compound & space group & theory & result \\
\hline
Sc$_{2}$PdBaF$_{10}$ & I4/mmm & ML-r²SCAN & estimated change in the smallest direct energy gap per unit volumetric strain -0.56 eV \\
Bi$_{2}$MgAcRb$_{3}$Te$_{7}$ & C222$_{1}$ & ML-r2SCAN+rVV10 & energy separation ΔE to the next valence band 0.037 eV \\
PtAg$_{2}$Cu$_{3}$Ti$_{2}$Sc$_{2}$ & Pmm2 & ML-r²SCAN & energy of formation including the spin-orbit interaction -0.32 eV atom⁻¹ \\
Cs$_{10}$MnGa$_{9}$O$_{24}$H$_{4}$ & P1 & ML-r2SCAN+rVV10 shifted to the HSE06 gap & static electronic birefringence 0.049 \\